Surrogate-model predictions

{"compound": "I41/amd YVO4(110) covered by Cmcm CaTi2O4(001)", "method": "estimated r²SCAN+rVV10", "remark": "this method failed a lab check: work of separation", "interface separation energy [J/m^2]": 1.33}
{"compound": "P-31m BaSb2O6(10-11) covered by Fm-3m Be2C(111)", "method": "estimated r²SCAN+rVV10", "interface separation energy [J/m^2]": 1.34}
{"compound": "YSi(111)–Al(111) interface", "method": "estimated r²SCAN+rVV10", "remark": "this method has passed no lab check, and failed one on pairs that react", "work of interfacial separation per unit area [J/m^2]": 1.74}
{"compound": "Ia-3 Dy2O3(110) covered by Pm-3m PrCd(110)", "method": "estimated r²SCAN+rVV10", "remark": "this method failed a lab check: work of separation", "interface separation energy [J/m^2]": 1.77}